Approximate values: calculated results with some random noise added.

Result for the ZnSeTe (Te fraction 0.5625)/HgZnSe (Hg fraction 0.4375) heterojunction on a (001) InP substrate, approximate HSE06 + spin-orbit coupling level, electron barrier from the first layer into the second: about -0.96 eV.
For the InGaAs (In fraction 0.75)/In₀.₆₈₇₅Ga₀.₃₁₂₅As₀.₈₇₅P₀.₁₂₅ heterojunction on a (001) InP substrate, the electron barrier from the first layer into the second at the approximate HSE06 + spin-orbit coupling level of theory is 0.2 eV.
According to approximate HSE06 + spin-orbit coupling, the electron barrier from the first layer into the second for In0.0625Ga0.9375As/In0.8125Al0.1875As0.0625P0.9375 on In0.0625Ga0.9375As(001) equals 0.1 eV.
The approximate HSE06 + spin-orbit coupling number for the electron barrier from the first layer into the second of the SiGe (Ge fraction 0.15625)/Si₀.₈₇₅Ge₀.₀₃₁₂₅Sn₀.₀₉₃₇₅ heterojunction on a (001) Si substrate is -0.2 eV.
With exchange and correlation described by approximate dielectric-dependent hybrid + spin-orbit coupling, the electron barrier from the first layer into the second for the β-AlIn₀.₂₅Ga₀.₇₅O₃/β-(Al₀.₁₂₅Ga₀.₈₇₅)₂O₃ heterojunction on a (001) β-Al₀.₂₅Ga₁.₇₅O₃ substrate is -0.20 eV.
Estimated electron barrier from the first layer into the second for the Al₀.₃₇₅Ga₀.₆₂₅P₀.₆₂₅Sb₀.₃₇₅/MgSSe (Se fraction 0.375) heterojunction on a (110) AlAs substrate (remark: this method failed a lab check: barrier for electrons) (approximate HSE06 + spin-orbit coupling): about -0.06 eV.
Going by approximate HSE06 + spin-orbit coupling, the electron barrier from the first layer into the second for the InAsSb (Sb fraction 0.125)/AlGaSb (Al fraction 0.0625) heterojunction on a (110) GaSb substrate should be 0.95 eV.
In this work, the electron barrier from the first layer into the second for Si0.84375Ge0.15625/Ge on Ge(110) at the approximate HSE06 + spin-orbit coupling level is 0.34 eV.
Result for the In₀.₁₂₅Al₀.₄₃₇₅Ga₀.₄₃₇₅N/InAlN (In fraction 0.1875) heterojunction on a (0001) Mg₀.₁₈₇₅Zn₀.₈₁₂₅O substrate, approximate HSE06 + spin-orbit coupling level, electron barrier from the first layer into the second: about 0.29 eV.
Applied to the In₀.₃₁₂₅Al₀.₆₈₇₅As₀.₃₇₅Sb₀.₆₂₅/InAlAs (In fraction 0.875) heterojunction on a (001) GaSb substrate, approximate HSE06 + spin-orbit coupling gives the electron barrier from the first layer into the second as about -0.98 eV.
